Machine-learning estimates, not calculations

formula	method	remark	result
cubic KMgH3(110)/cubic VFeSb(110) interface	ML-predicted r2SCAN+rVV10	-	work of interfacial separation 2.01 J m⁻²
Pm-3m NdB6(111) on P42/mnm TaO2(101)	ML-predicted r2SCAN+rVV10	-	work of interfacial separation 1.95 J m⁻²
tetragonal CoPt(101)/cubic Ge(110) interface	ML-predicted r2SCAN+rVV10	this method failed a lab check: work of separation	work of interfacial separation 2.77 J m⁻²
cubic HfIr3(111)/hexagonal Ta2GaC(0001) interface	ML-predicted r2SCAN+rVV10	-	work of interfacial separation 5.98 J m⁻²
cubic ZrN(100)/tetragonal NbIr(101) interface	ML-predicted r2SCAN+rVV10	-	work of interfacial separation 2.88 J m⁻²
orthorhombic TaB(111)/tetragonal BaTe2(101) interface	ML-predicted r2SCAN+rVV10	this method failed a lab check: work of separation	work of interfacial separation 1.84 J m⁻²
MoSi2(110) (molybdenum disilicide structure) with a Cr(110) overlayer	ML-predicted r2SCAN+rVV10	this method has passed no lab check, and failed one on pairs that react	work of separation (WoS) 4.49 J m⁻²
trigonal TiSe2(0001)/tetragonal MgSiAs2(001) interface	ML-predicted r2SCAN+rVV10	this method failed a lab check: work of separation	work of interfacial separation 0.46 J m⁻²
tetragonal AgAuF4(110)/tetragonal CdSiAs2(110) interface	ML-predicted r2SCAN+rVV10	-	work of interfacial separation 0.99 J m⁻²
cubic LaH2(111)/tetragonal Pt2Si(112) interface	ML-predicted r2SCAN+rVV10	-	work of interfacial separation 2.62 J m⁻²
cubic AlP(100)/tetragonal ZnAl2Se4(001) interface	ML-predicted r2SCAN+rVV10	-	work of interfacial separation 2.03 J m⁻²
cubic SrF2(111)/tetragonal ZrO2(101) interface	ML-predicted r2SCAN+rVV10	-	work of interfacial separation 0.98 J m⁻²
hexagonal Tm(0001)/cubic HfO2(111) interface	ML-predicted r2SCAN+rVV10	this method failed a lab check: work of separation	work of interfacial separation 2.31 J m⁻²
hexagonal Co(0001)/cubic LuPd(110) interface	ML-predicted r2SCAN+rVV10	-	work of interfacial separation 3.12 J m⁻²
P63/mmc Mo2GaC(0001) on C2/m AlNbO4(001)	ML-predicted r2SCAN+rVV10	this method failed a lab check: work of separation	work of interfacial separation 1.98 J m⁻²
cubic Th(100)/orthorhombic TaB(010) interface	ML-predicted r2SCAN+rVV10	-	work of interfacial separation 3.79 J m⁻²
cubic TiRu(110)/orthorhombic RuSb2(110) interface	ML-predicted r2SCAN+rVV10	this method failed a lab check: work of separation	work of interfacial separation 2.87 J m⁻²
hexagonal Sc5Si3(10-10)/orthorhombic SrN6(011) interface	ML-predicted r2SCAN+rVV10	this method failed a lab check: work of separation	work of interfacial separation 1.36 J m⁻²
hexagonal WN(10-10)/cubic GaAs(100) interface	ML-predicted r2SCAN+rVV10	this method failed a lab check: work of separation	work of interfacial separation 0.76 J m⁻²
Zr-terminated ZrB2(0001) (aluminium diboride structure) with a Sn(100) overlayer	ML-predicted r2SCAN+rVV10	this method has passed no lab check, and failed one on pairs that react	work of separation (WoS) 3.28 J m⁻²
hexagonal WSe2(0001)/cubic NaCl(110) interface	ML-predicted r2SCAN+rVV10	-	work of interfacial separation 0.24 J m⁻²
cubic CoSi2(110)/tetragonal Sn(110) interface	ML-predicted r2SCAN+rVV10	-	work of interfacial separation 1.88 J m⁻²
tetragonal ZrH2(101)/cubic Li(111) interface	ML-predicted r2SCAN+rVV10	-	work of interfacial separation 1.37 J m⁻²
trigonal Ta2C(0001)/orthorhombic BaI2(001) interface	ML-predicted r2SCAN+rVV10	this method failed a lab check: work of separation	work of interfacial separation 0.91 J m⁻²
monoclinic ZrTe3(001)/cubic Nb(100) interface	ML-predicted r2SCAN+rVV10	-	work of interfacial separation 2.6 J m⁻²
cubic Rh(111)/tetragonal MoSi2(001) interface	ML-predicted r2SCAN+rVV10	-	work of interfacial separation 5.14 J m⁻²
hexagonal Ru7B3(10-10)/cubic Fe(100) interface	ML-predicted r2SCAN+rVV10	-	work of interfacial separation 4.58 J m⁻²
hexagonal Tm(0001)/cubic ScPt3(100) interface	ML-predicted r2SCAN+rVV10	-	work of interfacial separation 4.94 J m⁻²
P21/c SrBiO3(10-1) on R-3m RbTmO2(10-14)	ML-predicted r2SCAN+rVV10	-	work of interfacial separation 0.86 J m⁻²
tetragonal TaNi2(112)/orthorhombic HfSi(210) interface	ML-predicted r2SCAN+rVV10	-	work of interfacial separation 3.91 J m⁻²
rhombohedral Ni3S2(21-31)/tetragonal Ni3P(110) interface	ML-predicted r2SCAN+rVV10	-	work of interfacial separation 1.57 J m⁻²
W(110) on SnO(001) (litharge structure)	ML-predicted r2SCAN+rVV10	this method failed a lab check: a work of adhesion's change between two substrates	work of separation (WoS) 1.71 J m⁻²